* non-crystalline Te₇₆Ge₁₄Sb₁₀: ML-r²SCAN with HSE06's shift (remark: a learned potential made the glass; this method failed a lab check) estimated Tauc bandgap E_g 0.5 eV
* non-crystalline Ta₂O₅-TiO₂-Al₂O₃ (molar ratio 31.4:57.1:11.4): ML-r²SCAN with HSE06's shift (remark: a learned potential made the glass; this method failed a lab check) estimated Tauc bandgap E_g 4.3 eV
* non-crystalline HfO₂-Ta₂O₅-SiO₂-La₂O₃ (molar ratio 48.4:17.2:24.2:10.2): ML-r²SCAN with HSE06's shift (remark: a learned potential made the glass; this method failed a lab check) estimated Tauc bandgap E_g 5.2 eV
* non-crystalline Al₂O₃-SiO₂ (molar ratio 56.2:43.8): ML-r²SCAN with HSE06's shift (remark: a learned potential made the glass; this method failed a lab check) estimated Tauc bandgap E_g 5.9 eV
* non-crystalline Se₄₆Si₃₈Ge₁₆: ML-r²SCAN with HSE06's shift (remark: a learned potential made the glass; this method failed a lab check) estimated Tauc bandgap E_g 1.5 eV
* amorphous Nb55P45 oxide: ML-r²SCAN with HSE06's shift (remark: a learned potential made the glass; this method failed a lab check) estimated Tauc bandgap E_g 4.2 eV
* non-crystalline SiO₂-Nb₂O₅-ZnO (molar ratio 79.1:16.3:4.7): ML-r²SCAN with HSE06's shift (remark: a learned potential made the glass; this method failed a lab check) estimated Tauc bandgap E_g 4.8 eV
* non-crystalline Ta₂O₅-MgO (37.4 mol% MgO, balance Ta₂O₅): ML-r²SCAN with HSE06's shift (remark: a learned potential made the glass; this method failed a lab check) estimated Tauc bandgap E_g 4.8 eV
* non-crystalline Si₀.₅₉Ba₀.₃Sr₀.₁₁O₀.₈₈N₀.₄₇: ML-r²SCAN with HSE06's shift (remark: a learned potential made the glass; this method failed a lab check) estimated Tauc bandgap E_g 4.4 eV
* non-crystalline Te₅₃S₂₈Li₁₉: ML-r²SCAN with HSE06's shift (remark: a learned potential made the glass; this method failed a lab check) estimated Tauc bandgap E_g 0.8 eV
* non-crystalline Ta₂O₅-SiO₂-GeO₂ (molar ratio 40.8:35.2:23.9): ML-r²SCAN with HSE06's shift (remark: a learned potential made the glass; this method failed a lab check) estimated Tauc bandgap E_g 5.0 eV
* non-crystalline Ta₂O₅-GeO₂-TiO₂ (molar ratio 58.7:28.6:12.7): ML-r²SCAN with HSE06's shift (remark: a learned potential made the glass; this method failed a lab check) estimated Tauc bandgap E_g 4.6 eV
* amorphous Si67Y29Mg4 oxide: ML-r²SCAN with HSE06's shift (remark: a learned potential made the glass; this method failed a lab check) estimated Tauc bandgap E_g 6.5 eV
* non-crystalline Hf₀.₆₈Si₀.₃₂O₁.₆₁N₀.₂₆: ML-r²SCAN with HSE06's shift (remark: a learned potential made the glass; this method failed a lab check) estimated Tauc bandgap E_g 4.6 eV
* non-crystalline Ga₂O₃-Al₂O₃-WO₃-SnO₂ (14 mol% Al₂O₃, 7.5 mol% WO₃ and 5.6 mol% SnO₂, balance Ga₂O₃): ML-r²SCAN with HSE06's shift (remark: a learned potential made the glass; this method failed a lab check) estimated Tauc bandgap E_g 3.8 eV
* non-crystalline Se₄₄As₂₃S₂₃Te₁₀: ML-r²SCAN with HSE06's shift (remark: a learned potential made the glass; this method failed a lab check) estimated Tauc bandgap E_g 1.4 eV
* non-crystalline ZnO/TiO₂-doped SiO₂ (13 mol% ZnO and 8 mol% TiO₂): ML-r²SCAN with HSE06's shift (remark: a learned potential made the glass; this method failed a lab check) estimated Tauc bandgap E_g 4.8 eV
* non-crystalline TiO₂-HfO₂-Y₂O₃ (molar ratio 54.2:32.8:13): ML-r²SCAN with HSE06's shift (remark: a learned potential made the glass; this method failed a lab check) estimated Tauc bandgap E_g 4.3 eV
* non-crystalline HfO₂-P₂O₅ (molar ratio 84.4:15.6): ML-r²SCAN with HSE06's shift (remark: a learned potential made the glass; this method failed a lab check) estimated Tauc bandgap E_g 5.8 eV
* non-crystalline As₃₇Te₃₄Ge₁₅Sb₁₄: ML-r²SCAN with HSE06's shift (remark: a learned potential made the glass; this method failed a lab check) estimated Tauc bandgap E_g 0.6 eV
* non-crystalline SiO₂-Nb₂O₅-Na₂O (molar ratio 77.3:14.1:8.6): ML-r²SCAN with HSE06's shift (remark: a learned potential made the glass; this method failed a lab check) estimated Tauc bandgap E_g 4.8 eV
* non-crystalline Ge₄₀Sb₃₀Se₃₀: ML-r²SCAN with HSE06's shift (remark: a learned potential made the glass; this method failed a lab check) estimated Tauc bandgap E_g 0.4 eV
* amorphous Hf73Sr18Zr9 oxide: ML-r²SCAN with HSE06's shift (remark: a learned potential made the glass; this method failed a lab check) estimated Tauc bandgap E_g 5.5 eV
* non-crystalline Te₃₈As₂₂S₂₁Ge₁₉: ML-r²SCAN with HSE06's shift (remark: a learned potential made the glass; this method failed a lab check) estimated Tauc bandgap E_g 0.9 eV
* amorphous Ge39As24S34Ga3: ML-r²SCAN with HSE06's shift (remark: a learned potential made the glass; this method failed a lab check) estimated Tauc bandgap E_g 0.8 eV
* non-crystalline Ge₄₈S₂₉In₂₃: ML-r²SCAN with HSE06's shift (remark: a learned potential made the glass; this method failed a lab check) estimated Tauc bandgap E_g 0.4 eV
* non-crystalline Nb₂O₅-TiO₂-Al₂O₃ (molar ratio 39.4:54:6.6): ML-r²SCAN with HSE06's shift (remark: a learned potential made the glass; this method failed a lab check) estimated Tauc bandgap E_g 4.1 eV
* amorphous Ta61Ba29Zr10 oxide: ML-r²SCAN with HSE06's shift (remark: a learned potential made the glass; this method failed a lab check) estimated Tauc bandgap E_g 5.0 eV
* non-crystalline SnO₂-In₂O₃-Li₂O-Al₂O₃ (molar ratio 62.1:16.6:13.8:7.6): ML-r²SCAN with HSE06's shift (remark: a learned potential made the glass; this method failed a lab check) estimated Tauc bandgap E_g 2.6 eV
* non-crystalline Hf₀.₆₂Ca₀.₃₄Al₀.₀₄O₁.₀₂N₀.₄₂: ML-r²SCAN with HSE06's shift (remark: a learned potential made the glass; this method failed a lab check) estimated Tauc bandgap E_g 3.8 eV
* amorphous Ge42Te42S16: ML-r²SCAN with HSE06's shift (remark: a learned potential made the glass; this method failed a lab check) estimated Tauc bandgap E_g 0.5 eV
* non-crystalline Hf₀.₆₉La₀.₂₄Mg₀.₀₇O₀.₇₂N₀.₇₂: ML-r²SCAN with HSE06's shift (remark: a learned potential made the glass; this method failed a lab check) estimated Tauc bandgap E_g 3.2 eV